Estimates, from a fitted model

# ML-estimated volume per atom [Å³]; ML-estimated Debye temperature [K]; ML-estimated thermal conductivity [W/(cm K)]; ML-estimated modulus of rigidity [GPa]; ML-estimated bulk modulus K [GPa]
WBrO<sub>5</sub> = 15.3, 240, 0.0181, 21, 34.2
SrLiCrS<sub>3</sub> = 19.3, 340, 0.0125, 35, 57
LiSi2Pd0.5Ni0.5 = 13.9, 440, 0.246, 52, 107
TiCs<sub>2</sub>Se<sub>3</sub> = 36, 140, 0.0064, 9, 18.0
CeIrAu = 20, 180, 0.053, 42, 141
FeAsH<sub>7</sub>C<sub>2</sub>O<sub>8</sub> = 9.6, 360, 0.0141, 15, 32.5
CuCd<sub>2</sub>In<sub>0.92</sub>Sc<sub>0.08</sub>S<sub>4</sub> = 23, 240, 0.0317, 20, 62
O<sub>4</sub>SeC<sub>7</sub> = 14.5, 230, 0.0381, 5.8, 10.6
ordered K<sub>0.5</sub>Li<sub>0.5</sub>Sr<sub>2</sub>MnO<sub>6</sub> = 13.3, 380, 0.0200, 35, 75
Ca<sub>2</sub>Pd<sub>2</sub>S = 21, 260, 0.353, 28, 76
Sb<sub>2</sub>Si<sub>0.6</sub>C<sub>3.4</sub>OsO<sub>4</sub>F<sub>12</sub> = 16.2, 190, 0.0132, 7.3, 12.8
Sr<sub>4</sub>Zr<sub>3</sub>IrO<sub>12</sub> = 13.4, 460, 0.0259, 70, 160
FeSnBr7 = 32, 130, 0.0104, 7.1, 12.6
HIr<sub>4</sub>O<sub>8</sub> = 10.2, 390, 0.231, 90, 255
AlZn<sub>2</sub>SbI<sub>4</sub> = 35, 150, 0.0124, 11, 20.2
Li<sub>3</sub>Ag<sub>2</sub>Au = 15.6, 210, 0.88, 18, 56
Nb<sub>3</sub>CdPdBr<sub>6</sub>Cl<sub>15</sub> = 28, 150, 0.0079, 6.8, 13.0
LiCaGeBO<sub>5</sub> = 10.7, 580, 0.0353, 58, 99
LiFeH<sub>8</sub>N<sub>4</sub> = 8.4, 460, 0.0231, 19, 29.5
TaSeI = 26, 160, 0.0334, 21, 35.3
NdZrF7 = 15.9, 320, 0.0223, 29, 43.7
Zr3AuN [R-3c] = 17.2, 290, 0.117, 74, 170
SrTi<sub>2</sub>TeO<sub>8</sub> = 13.3, 440, 0.0209, 50, 97
LiH<sub>2</sub>C<sub>3</sub>SBr<sub>2</sub>O<sub>4</sub> = 15.2, 220, 0.0159, 7.0, 12.9